Neither calculated nor measured, every value below is a machine-learned model's estimate of what the named method would find. Some random noise has been added.

The surrogate DFT-HSE06 value of the attachment energy (one extra neutral interstitial joining a neutral cluster, positive if bound) for the complex formed when Ru at an interstitial site joins a single SV defect in Ge (germanium) is 3.50 eV.
Using surrogate DFT-HSE06, we find that the complex binding energy for neutral pair from neutral constituents (isolated defects minus complex) for the Zn–Pd complex (Zn(i)–Pd(i)) in θ-Al2O3 is about 1.04 eV.
In the surrogate DFT-HSE06 description of the Mn interstitial bound to a cluster of two Mg substituted next to a vacancy in diamond cubic elemental silicon (remark: all defects neutral), the interstitial-to-cluster binding energy is 2.8 eV.
For a system consisting of an extra Ru atom between lattice sites at the Hf<sub>3</sub>Si<sub>2</sub>/Si (001) interface (remark: an idealized interface), the surrogate DFT-r2SCAN segregation energy per dopant atom is about -2.39 eV.
